Estimated by a model fitted to DFT

When Ag(100) on a HgI2(001) substrate is calculated with surrogate r²SCAN+rVV10 (remark: this method failed a lab check: work of separation), the ideal work of separation is 0.49 J/m2.
When BaPd(010) on a LiNbO3(11-20) substrate is calculated with surrogate r²SCAN+rVV10 (remark: this method failed a lab check: work of separation), the ideal work of separation is 1.18 J/m2.
When B6O(01-12) on a Bi2O3(010) substrate is calculated with surrogate r²SCAN+rVV10, the ideal work of separation is 1.21 J/m2.
When Cu3Sn(021) on a monoclinic MoTe2(001) substrate is calculated with surrogate r²SCAN+rVV10, the ideal work of separation is 0.71 J/m2.
When Mg(0001) on a TiAl3(112) substrate is calculated with surrogate r²SCAN+rVV10, the ideal work of separation is 1.81 J/m2.
When Cu(100) on an Ag3Sn(100) substrate is calculated with surrogate r²SCAN+rVV10, the ideal work of separation is 2.53 J/m2.
We ran surrogate r²SCAN+rVV10 on Pm-3m Sc3InN(110) on I41/amd HfSiO4(101) (remark: this method failed a lab check: work of separation) and found that its ideal work of separation is 2.39 J/m2.
When Au(111) on a KErS2(10-14) substrate is calculated with surrogate r²SCAN+rVV10 (remark: this method failed a lab check: work of separation), the ideal work of separation is 0.88 J/m2.
When CaTi2O4(010) on a W5Si3(100) substrate is calculated with surrogate r²SCAN+rVV10, the ideal work of separation is 2.04 J/m2.
We ran surrogate r²SCAN+rVV10 on Ag(111) on a Nb3Sn(111) substrate and found that its ideal work of separation is 2.42 J/m2.
When Fd-3m LiGa(110) on Fm-3m Pb(111) is calculated with surrogate r²SCAN+rVV10, the ideal work of separation is 1.04 J/m2.
We ran surrogate r²SCAN+rVV10 on P63/mmc Co(10-10) on I41/amd ThCl4(001) (remark: this method failed a lab check: work of separation) and found that its ideal work of separation is 0.85 J/m2.